Calculated results with some random noise added

{"compound": "rutile SnO2", "system": "F on O's site next to Sb on Sn's site", "method": "approximate HSE06", "binding energy for all-neutral constituents [eV]": -1.02}
{"compound": "HfZrO4", "space_group": "Pc", "system": "hydrogen interstitial beside a hafnium vacancy, an ordered alloy", "method": "approximate HSE06", "remark": "v_Hf–H_i(-5) may not be converged; v_Hf can rearrange into a lower defect", "fixed-charge binding energy (q = -5) [eV]": 0.16}
{"compound": "alpha-quartz SiO2", "system": "N on O's site next to interstitial Na", "method": "approximate HSE06", "remark": "the host may rearrange around N_O–Na_i(-2); some electrons of N_O–Na_i(-2) may be the host's own; the host may rearrange around Na_i(-1)", "charge-conserving binding energy for N_O(-1) + Na_i(-1) → N_O–Na_i(-2) [eV]": 0.06}
{"compound": "monoclinic ZrO2", "system": "carbon at an oxygen site next to carbon in place of one oxygen atom", "method": "approximate HSE06", "remark": "a level of C_O–C_O may be missing", "pair binding energy at total charge -4 [eV]": -0.62}